Q: What does ML-r2SCAN meta-GGA give for huntite-type erbium aluminium borate?
A: The ε_∞ is 3.1.

Task: estimate the ML-r2SCANh result for Ca7Mo4O19 [C2/m, monoclinic].
Answer: ε_∞ 4.4

Task: estimate the ML-r2SCAN meta-GGA result for Lu2CdS4 [P-1].
Answer: clamped-ion permittivity ε_∞ computed with the r2SCAN functional 5.8

Q: What does ML-r2SCAN meta-GGA give for kesterite-type Cu2GeTe4Zn?
A: The clamped-ion permittivity ε_∞ computed with the r2SCAN functional is 15.

Task: estimate the ML-r2SCAN and HSE06 result for HfO12Ti3Zr2 [P21/c, monoclinic].
Answer: ε_∞ 5.0

Q: What does ML-HSE06 hybrid DFT give for CeH2O6P2 [P-3m1, trigonal]?
A: The ε_∞ is 3.1.

Q: What does ML-r2SCAN meta-GGA give for O6PtTeZn [P42nm, tetragonal]?
A: The clamped-ion permittivity ε_∞ computed with the r2SCAN functional is 6.0.

Q: What does ML-r2SCAN meta-GGA give for F2Se [P42/mbc, tetragonal]?
A: The clamped-ion permittivity ε_∞ computed with the r2SCAN functional is 3.2.

Q: What does ML-HSE06 hybrid DFT give for PbNiO3 [R3]?
A: The ε_∞ is 5.9.

Q: What does ML-HSE06 hybrid DFT give for O9V3Zr [Cc, monoclinic]?
A: The ε_∞ is 3.9.

Q: What does ML-r2SCAN+U and HSE06 give for CrCs2Fe3O14P3 [P-1, triclinic]?
A: The ε_∞ is 3.0.

Q: What does ML-r2SCAN meta-GGA give for CuAl5O9 [P321]?
A: The clamped-ion permittivity ε_∞ computed with the r2SCAN functional is 4.7.

Q: What does ML-HSE06 hybrid DFT give for VO2 (vanadium(IV) oxide) [Pnma, orthorhombic]?
A: The ε_∞ is 5.2.

Q: What does ML-HSE06, on the structure from r2SCAN+U give for Na2O3V [Cmcm, orthorhombic]?
A: The ε_∞ is 3.1.

Task: estimate the ML-r2SCAN meta-GGA result for HgRb2Se4Si [I-42m, tetragonal].
Answer: clamped-ion permittivity ε_∞ computed with the r2SCAN functional 5.0

Q: What does ML-r2SCAN+U and HSE06 give for HgI4Mn [P21/c, monoclinic]?
A: The ε_∞ is 4.9.

Q: What does ML-HSE06 hybrid DFT give for CaSnO3 [I4/mcm]?
A: The ε_∞ is 3.7.

Task: estimate the ML-r2SCAN meta-GGA result for Ca(AsF6)2 (calcium hexafluoroarsenate) [P-4m2, tetragonal].
Answer: clamped-ion permittivity ε_∞ computed with the r2SCAN functional 1.9

Q: What does ML-HSE06 hybrid DFT give for AgBCd2O4 [I-42m, tetragonal]?
A: The ε_∞ is 4.2.

Q: What does ML-HSE06 hybrid DFT give for Ga3LuO6 [R-3, rhombohedral]?
A: The ε_∞ is 3.8.

Q: What does ML-HSE06 hybrid DFT give for Ga2IrO11SSc2 [P3121, trigonal]?
A: The ε_∞ is 4.3.

Task: estimate the ML-r2SCAN and r2SCAN+rVV10 result for Bi4O3Se3 [Pmc21, orthorhombic].
Answer: ε_∞ 11

Task: estimate the ML-HSE06 hybrid DFT result for C2FLi2MnO7 [P-1, triclinic].
Answer: ε_∞ 2.8

Q: What does ML-HSE06 hybrid DFT give for NiO3Pd2 [Cccm, orthorhombic]?
A: The ε_∞ is 7.4.

Q: What does ML-HSE06 hybrid DFT give for BaCaAg2As2 [Pc]?
A: The ε_∞ is 12.

Task: estimate the ML-r2SCAN meta-GGA result for MgO6SiSnZn [P1, triclinic].
Answer: ε_∞ 3.3

Task: estimate the ML-HSE06 hybrid DFT result for CaCl6Rb4 [R-3c, rhombohedral].
Answer: ε_∞ 2.4

Task: estimate the ML-HSE06 hybrid DFT result for stoiberite (Cu5O10V2).
Answer: ε_∞ 4.5

Task: estimate the ML-HSE06 hybrid DFT result for Ca3Co8O16Sr [P21/c, monoclinic].
Answer: ε_∞ 5.2

Task: estimate the ML-r2SCAN0 result for Mg(VO3)2·H2O [P21/c].
Answer: ε_∞ 2.9

Q: What does ML-HSE06, on the structure from r2SCAN+U give for Fe3Hf4O15Ti2 [C2/m, monoclinic]?
A: The ε_∞ (HSE06) is 4.5.

Q: What does ML-HSE06 hybrid DFT give for Na3LiNp2Se6 [C2/m]?
A: The ε_∞ is 5.6.